# Machine-learning estimates for materials that may not exist (not calculations)

| crystal | space group | case | theory | remark | result |
|---|---|---|---|---|---|
| amorphous SiO2/HfO2 gate stack with 75% Rb–25% In oxide dipole layer | - | - | ML-DFT-r2SCAN | a learned potential made the glass; this method failed a lab check; the HfO2 is largely crystalline | threshold voltage shift -1.706 V |
| Al2CuLiS4 | I-42m | - | ML-DFT-r2SCAN | - | lattice contribution to the thermal conductivity at room temperature (directional average, single isotope per element, r2SCAN + BTE) 11.4 W/(m K) |
| junction between InAlAs (87.5% In) and AlAsSb (62.5% Sb), (001) orientation, at the in-plane lattice constant of InAs | - | - | ML-HSE06 + SOC | this method failed a lab check | VBO (In0.875Al0.125As relative to AlAs0.375Sb0.625) -0.12 eV |
| Hf2Ga contact on AlN(0001) | - | - | ML-r2SCAN with HSE06 band edges | this method failed a lab check | n-SBH 2.50 eV |
| Mo3CdSe4 | P-1 | (100)-oriented surface | ML-r2SCAN+rVV10 | - | ionisation energy 4.95 eV |
| K4Mg3CdF12 | Im-3m | - | ML-r2SCAN+U | - | effective mass of holes 5.1 m_0 |
| P4/mbm Ta3B2(100) on R-3m CuAlO2(01-12) | - | - | ML-r2SCAN+rVV10 with HSE06 band edges | this method failed a lab check | n-SBH 1.37 eV |
| Ru(0001) in contact with SrO(001) | - | - | ML-r2SCAN+rVV10 with HSE06 band edges | - | n-SBH 2.47 eV |
| GaAs0.25P0.75/In0.125Al0.875P on GaAs0.75Sb0.25(001) | - | - | ML-HSE06 + SOC | this method failed a lab check | CBO (In0.125Al0.875P relative to GaAs0.25P0.75) -0.20 eV |
| Pnnm RuP2(010) on P-3m1 Ag2BaS2(0001) | - | - | ML-r2SCAN+rVV10 with HSE06 band edges | - | VBO (RuP2 relative to Ag2BaS2) -0.15 eV |
| SnIn2S4 | Cmcm | - | ML-DFT-r2SCAN | - | predicted bandgap 0.37 eV |
| a-Se64Ge28Sc8 | - | - | an ML model of a learned potential | - | dens. 4.03 g/cm3 |